## Cs2Ra2(CO3)3 [I213]
ML-DFT (r2SCAN) results
ν: 0.330

## Ti4Sb2Rh3Se2S7 [Cmcm, no. 63]
ML-DFT (r2SCAN) results
average acoustic velocity: 3.15 km/s

## DyMnSi [Pnma]
ML-DFT (r2SCAN) results
650 nm reflectance: 46.4 %

## Ca5Zr4MnN3O3 [P63/mmc, no. 194]
ML-DFT (r2SCAN) results
vibrational free energy F_vib at T = 600 K: -82 meV atom⁻¹

## Hf3Sc3Mo2Rh [Cm, no. 8]
ML-DFT (r2SCAN) results
ρ × λ (worst axis): 31.2 ×10⁻¹⁶ Ω m²

## KAm3Tl6I20 [P-3m1, no. 164]
ML-r2SCAN+rVV10 results
ρ × λ (worst axis): 295 ×10⁻¹⁶ Ω m²

## RbCu2VS4 [Ama2], P on S's site, in the growth that favours it most
ML-r2SCAN with HSE06 band edges results
remark: further charges may be stable
formation energy (charge -1, Fermi level at VBM): 2.50 eV

## Tl4InBr6 [P4/mnc, no. 128]
ML-r2SCAN+U+rVV10 results
bandgap calculated with spin–orbit coupling (SOC): 1.46 eV

## Li3CaV3Si4As2O21 [P-1, no. 2]
ML-r2SCAN+U shifted to the HSE06 gap results
refractive index in the long-wavelength limit: 1.87

## ScSi3C4 [Cmmm]
ML-DFT (r2SCAN) results
remark: probably metallic, and in good metals electrons carry most of the heat
minimum lattice contribution to the thermal conductivity: 2.66 W/m·K

## Zr19Ti6V6Ir6 [Aem2, no. 39]
ML-DFT (r2SCAN) results
maximum plasma energy ħω_p: 2.00 eV

## TiNb2Zn8Al [P3m1]
ML-DFT (r2SCAN) results
elastic stiffness constant C11: 247 GPa